Rough figures, taken from calculations and perturbed at random

| crystal | space group | system | functional | remark | result |
|---|---|---|---|---|---|
| monoclinic HfO2 | P21/c | C on O's site next to interstitial F | approximate HSE06 | the host may rearrange around C_O–F_i(-1); C_O–F_i can rearrange into a lower defect | acceptor ionization energy (0/−1) 3.24 eV |
| beta-Ga2O3 | C2/m | vacancy–nitrogen complex (V(Ga)–N(O)) | approximate HSE06 | N_O–v_Ga can rearrange into a lower defect | (+4/+3) level relative to the valence band maximum 1.85 eV |
| sapphire (Al2O3) | - | yttrium–carbon complex (Y(Al)–C(O)) | approximate HSE06 | the host may rearrange around C_O–Y_Al(+2) | (+3/+2) level relative to the valence band maximum 2.52 eV |
| HfZrO4 | Pc | Ga on Hf's site next to Y on Zr's site, an ordered alloy | approximate HSE06 | the host may rearrange around Ga_Hf–Y_Zr(+1) | (+1/0) level relative to the valence band maximum -0.42 eV |